Surrogate-model predictions

wurtzite GaN (P63mc), sodium replacing a gallium atom paired with a V_Ga vacancy
functional: ML-predicted HSE06
remark: shallow levels aren't counted
ε(+1/0) referenced to the valence band edge: 0.9 eV

theta-Al2O3, nearest-neighbour configuration of substitutional Hf on the Al site and C at a site normally held by O
functional: ML-predicted HSE06
remark: shallow levels aren't counted
+1/0 thermodynamic level (from VBM): 2.79 eV

monoclinic HfO2 (P21/c), Mn-on-Hf substitution as a nearest neighbour of Nb occupying one Hf site
functional: estimated HSE06
binding energy evaluated at the conduction band's bottom: -0.47 eV

diamond cubic Si, interstitial Na next to interstitial Si
functional: surrogate HSE06
binding energy (positive if they attract) (Na_i(+1) + Si_i(+2) → Na_i–Si_i(+3)): -0.43 eV